Rough figures, taken from calculations and perturbed at random

At the approximate HSE06 level, a Ga_Si substitution paired with a C interstitial in 4H-SiC shows a pair binding energy (Ga_Si(-1) + C_i(+2) → Ga_Si–C_i(+1)) of 1.21 eV.